A fitted model's guesses for known or invented materials (not calculations):

Tm3Au3Sb4 [I-43d]; ML-r²SCAN; κ_min: 0.50 W m-1 K-1
In8I7BrO24 [P31]; ML-r²SCAN; mean sound speed: 2.4 km/s
monoclinic calcium thulium oxide CaTm2O4 [P21, monoclinic]; ML-r²SCAN; first moment of the normalized phonon density of states: 300 cm⁻¹
monoclinic Pd5Ga6 intermetallic [Pm, monoclinic]; ML-r²SCAN; θD: 292 K
Cu2Ge2O5 [P2/m]; ML-r2SCANh, of the electrons alone, at long wavelengths; Δn: 0.17
rhombohedral osmium platinum silicide Os15PtSi16 [R3, rhombohedral]; ML-r²SCAN; resistivity–mean free path product along the best axis: 38 ×10⁻¹⁶ Ω m²
amorphous Si0.61Mg0.22Al0.17O1.7; ML-r2SCAN with HSE06's shift (remark: a learned potential made the glass; this method failed a lab check); refractive index at a wavelength of 633 nm: 1.54
Ga4B2Se3S5 [P-3m1], (10-13) surface; ML-r²SCAN; predicted energy gap at the surface: 1.3 eV
trigonal Cu2FePd2Tc2U [P-31c, trigonal]; ML-r²SCAN; −Re(ε)/Im(ε) at a wavelength of 633 nm: 0.1
rhombohedral zinc titanium oxide ZnTiO3 [R3c, rhombohedral]; ML-r2SCAN+U; vibrational free energy at 200 K: 56 meV atom⁻¹
Mn4Ge2IrPd [P3m1]; ML-r²SCAN; hyperbolic bandwidth: 0.00 eV
orthorhombic O20Ru4SiSr10 [Fmm2, orthorhombic]; ML-r²SCAN; elastic stiffness C33: 241 GPa
Fm-3m Ca(111) on Fm-3m Li3Sb(100); ML-r2SCAN+rVV10 with HSE06 band edges (remark: this method failed a lab check); Schottky barrier to the valence band: 0.7 eV
rhombohedral RbDyO2(10-14) on rhombohedral NaHF2(01-12); ML-r2SCAN+rVV10; shortest interfacial contact distance: 2.2 angstrom
monoclinic VPt8Pb2 intermetallic [C2/m, monoclinic]; ML-r²SCAN; ρλ figure of merit along the worst transport axis: 27 ×10⁻¹⁶ Ω m²
Ra3Cu7SeF19 [F222]; ML-r²SCAN; first moment of the normalized phonon density of states: 230 cm⁻¹